Surrogate-model predictions

Q: What does ML-estimated r2SCAN+rVV10 give for Y3Ge4 (001)/Ta2GaC (0001)?
A: The work of separation is 3.67 J/m^2.